In3Ru electrode on amorphous Al2O3, with 4.5 interfacial O atoms per nm²; ML-r2SCAN (remark: a learned potential made the glass; this method failed a lab check); effective work function 4.75 eV